A fitted model's guesses

[ML-DFT-r2SCAN] amorphous Si59Mg41 oxynitride with 29% N (remark: a learned potential made the glass): formation energy = -2.3 eV/atom